Estimated by a model fitted to DFT

We ran surrogate r2SCAN+rVV10 on R3m NiS(11-20) on Pnma Sb2S3(100) (remark: this method failed a lab check: work of separation) and found that its work of separation is 0.39 J/m². We ran surrogate r2SCAN+rVV10 on Hf₅Si₃(10-10) (P6₃/mcm)/CaAg(001) (Cmcm) and found that its work of separation is 2.14 J/m². When BaTe₃(100) (P-42₁m)/BaCl₂(001) (Pnma) is calculated with surrogate r2SCAN+rVV10, the work of separation is 0.31 J/m². We ran surrogate r2SCAN+rVV10 on BaCu₂Se₂(101) (Pnma)/GeSb₂Te₄(0001) (R-3m) and found that its work of separation is 0.39 J/m². We ran surrogate r2SCAN+rVV10 on NiAs(10-11) (P6₃/mmc)/YSi₂(10-11) (P6/mmm) and found that its work of separation is 2.14 J/m². When ZrSi₂(021) (Cmcm)/FeNi(100) (P4/mmm) is calculated with surrogate r2SCAN+rVV10, the work of separation is 3.87 J/m². We ran surrogate r2SCAN+rVV10 on Cu(110) (Fm-3m)/TaSi₂(10-10) (P6₄22) and found that its work of separation is 3.34 J/m². We ran surrogate r2SCAN+rVV10 on RuO₂(110) (P4₂/mnm)/Ca₃BN₃(110) (P4/mmm) (remark: this method failed a lab check: work of separation) and found that its work of separation is 2.18 J/m². We ran surrogate r2SCAN+rVV10 on MgCu₂(100) (Fd-3m)/Al(110) (Fm-3m) and found that its work of separation is 2.78 J/m². When Fm-3m ScSb(100) on P63/mmc BaNiO3(11-20) is calculated with surrogate r2SCAN+rVV10 (remark: this method failed a lab check: work of separation), the work of separation is 1.71 J/m². We ran surrogate r2SCAN+rVV10 on Ca₂V₂O₇(001) (P-1)/NaCl(110) (Fm-3m) and found that its work of separation is 0.61 J/m². We ran surrogate r2SCAN+rVV10 on Zr₅Te₆(10-11) (P-3m1)/ThRh₃(110) (Pm-3m) and found that its work of separation is 2.96 J/m². We ran surrogate r2SCAN+rVV10 on Im-3m Na(110) on Pm-3m ScPd3(100) and found that its work of separation is 1.72 J/m². When YB₁₂(111) (Fm-3m)/CaSnO₃(0001) (R-3) is calculated with surrogate r2SCAN+rVV10 (remark: this method failed a lab check: work of separation), the work of separation is 0.64 J/m². We ran surrogate r2SCAN+rVV10 on FeAl₆(100) (Cmcm)/TiC(100) (Fm-3m) and found that its work of separation is 2.59 J/m². We ran surrogate r2SCAN+rVV10 on Ba₂NF(10-14) (R-3m)/RbGeI₃(110) (Pm-3m) and found that its work of separation is 0.36 J/m².